Machine-learning estimates, not calculations

Calculations on Re migration by the vacancy mechanism in Si [Fd-3m] (diamond-cubic, on Si's site, paired with a vacancy of Si, charge 0) with ML-r2SCAN meta-GGA yield a migration barrier of 2.07 eV.
Calculations on the Cu-N pair (Cu_{i}–N_{i}) in tungstenite (tungsten disulfide) [P63/mmc] with ML-estimated HSE06 hybrid DFT yield a binding energy for (Cu_{i}-N_{i})^{×} formed from Cu_{i}^{•} + N_{i}′ (positive = bound) of 1.32 eV.
With ML-HSE06 hybrid DFT, we obtain for interstitial C next to interstitial Mn in C [Fd-3m] (remark: shallow levels aren't counted) an E_CBM - E(0/1-) of 1.09 eV.
With estimated HSE06 hybrid DFT, we obtain for the Al-P pair (Al_{Sc}–P_{O}) in cubic scandium oxide a binding energy for (Al_{Sc}-P_{O})^{•••••} formed from Al_{Sc}^{×} + P_{O}^{•••••} (positive = bound) of 1.82 eV.
With estimated r2SCAN meta-GGA, we obtain for diffusion of the In_{Hf}-Va_{Hf} complex in polar orthorhombic hafnium oxide (q = -5) a migration barrier of 2.36 eV.
With estimated r2SCAN meta-GGA, we obtain for migration of the Ni interstitial in 4H-silicon carbide (q = +2) a migration barrier of 2.27 eV.
Calculations on Zr on Mg's site next to interstitial Na in MgO [Fm-3m] with ML-predicted HSE06 hybrid DFT yield a binding energy for (Zr_{Mg}-Na_{i})^{••} formed from Zr_{Mg}^{•} + Na_{i}^{•} (positive = bound) of -0.37 eV.
Calculations on the Si-K pair (Si_{B}–K_{i}) in h-boron nitride with ML-predicted HSE06 hybrid DFT yield a binding energy for (Si_{B}-K_{i})^{×} formed from Si_{B}′ + K_{i}^{•} (positive = bound) of 2.03 eV.
With ML-HSE06 hybrid DFT, we obtain for the vacancy-Cu pair (Va_{O}–Cu_{i}) in α-quartz silica (remark: shallow levels aren't counted) an E(4+/3+) - E_VBM of 0.42 eV.
With ML-predicted HSE06 hybrid DFT, we obtain for the As-Zr pair (As_{In}–Zr_{Ga}) in CuAu-I ordered In0.5Ga0.5As (ordered alloy) a binding energy for EF at the CBM (positive = bound) of 0.32 eV.
Calculations on As on In's site next to interstitial Cr in InGaZnO4 [P2/m] (an ordered alloy) with ML-estimated HSE06 hybrid DFT yield a binding energy for (As_{In}-Cr_{i})^{•} formed from As_{In}^{×} + Cr_{i}^{•} (positive = bound) of 1.04 eV.
Calculations on the I-Sr pair (I_{O}–Sr_{Hf}) in hafnon (hafnium silicate) with ML-HSE06 hybrid DFT (remark: shallow levels aren't counted) yield an E_CBM - E(1+/1-) of 5.63 eV.
Calculations on C on O's site next to interstitial K in rutile SnO2 [P42/mnm] with ML-HSE06 hybrid DFT (remark: shallow levels aren't counted) yield an E_CBM - E(7+/5+) of 1.96 eV.
With ML-predicted HSE06 hybrid DFT, we obtain for the F-vacancy pair (F_{N}–Va_{N}) in wurtzite gallium nitride [P63mc] a binding energy for (F_{N}-Va_{N})^{×} formed from F_{N}^{×} + Va_{N}^{×} (positive = bound) of 0.84 eV.
Calculations on the Cl-Mg pair (Cl_{N}–Mg_{Si}) in sinoite (disilicon dinitride oxide) with ML-HSE06 hybrid DFT yield a binding energy for neutral defects (positive = bound) of 7.56 eV.
With estimated HSE06 hybrid DFT, we obtain for the Be-Na pair (Be_{Y}–Na_{i}) in cubic yttrium oxide [Ia-3] a binding energy for (Be_{Y}-Na_{i})^{•} formed from Be_{Y}^{×} + Na_{i}^{•} (positive = bound) of 0.8 eV.
With ML-predicted HSE06 hybrid DFT, we obtain for the B-Li pair (B_{Ga}–Li_{Ga}) in β-gallium oxide (remark: shallow levels aren't counted) an E(2+/1+) - E_VBM of 0.55 eV.
Calculations on In on Zr's site next to Ti on Zr's site in monoclinic ZrO2 [P21/c] with ML-estimated HSE06 hybrid DFT yield a binding energy for EF at midgap (positive = bound) of 0.14 eV.
Calculations on the Ag-As pair (Ag_{Si}–As_{Si}) in zinc-blende Si0.5Ge0.5 (ordered alloy) with ML-HSE06 hybrid DFT yield a binding energy for neutral defects (positive = bound) of 1.04 eV.
With ML-predicted HSE06 hybrid DFT, we obtain for the Ta-Fe pair (Ta_{Zr}–Fe_{i}) in ordered Hf0.5Zr0.5O2 [Pc] (ordered alloy) a binding energy for (Ta_{Zr}-Fe_{i})′′′′′ formed from Ta_{Zr}′′′ + Fe_{i}′′ (positive = bound) of 0.23 eV.
With ML-HSE06 hybrid DFT, we obtain for the Mn-N pair (Mn_{Al}–N_{i}) in w-aluminum nitride a binding energy for EF at the CBM (positive = bound) of -0.81 eV.
With surrogate HSE06 hybrid DFT, we obtain for the As-N pair (As_{In}–N_{O}) in cubic indium oxide a binding energy for (As_{In}-N_{O})^{••••} formed from As_{In}^{••} + N_{O}^{••} (positive = bound) of -0.08 eV.
With ML-predicted HSE06 hybrid DFT, we obtain for a vacancy of Se next to interstitial Cr in 2H-WSe2 [P63/mmc] (remark: shallow levels aren't counted) an E(1+/0) - E_VBM of 0.73 eV.
Calculations on the F-Si pair (F_{S}–Si_{S}) in molybdenite (molybdenum disulfide) [P63/mmc] with ML-estimated HSE06 hybrid DFT yield a binding energy for (F_{S}-Si_{S})^{×} formed from F_{S}^{×} + Si_{S}^{×} (positive = bound) of 0.56 eV.